Machine-learning estimates, not calculations

h-BN (P63/mmc), Ca on B's site next to Mg on B's site
functional: ML-predicted hybrid DFT (HSE06)
remark: shallow levels aren't counted
(2-/-) defect level above the top of the valence band: 3.65 eV

alpha-Al2O3, P_Al–F_O pair
functional: ML-hybrid DFT (HSE06)
remark: shallow levels aren't counted
(-/+) defect level below the bottom of the conduction band: 2.51 eV

alpha-quartz SiO2 (P3221), Al on Si's site next to interstitial Li
functional: ML-estimated hybrid DFT (HSE06)
remark: shallow levels aren't counted
(2-/0) defect level below the bottom of the conduction band: 0.24 eV

cubic ZnS, Li_i–Cl_S pair
functional: surrogate hybrid DFT (HSE06)
remark: shallow levels aren't counted
(0/2+) defect level above the top of the valence band: 2.57 eV

diamond cubic Si (Fd-3m), Be_i–Te_Si pair
functional: ML-hybrid DFT (HSE06)
remark: shallow levels aren't counted
(0/+) defect level above the top of the valence band: 0.97 eV

GaN (P63mc), Ge migration by the interstitial mechanism, wurtzite, charge 0
functional: ML-DFT (r2SCAN)
migration barrier: 1.03 eV

zinc-blende GaAs, Si_Ga–C_Ga pair
functional: ML-estimated hybrid DFT (HSE06)
pair binding energy for (C_Ga-Si_Ga)× formed from C_Ga′ + Si_Ga• (positive = bound): 0.48 eV

rhombohedral perovskite LaAlO3, Sn_La–As_La pair
functional: ML-hybrid DFT (HSE06)
pair binding energy for neutral defects (positive = bound): 0.55 eV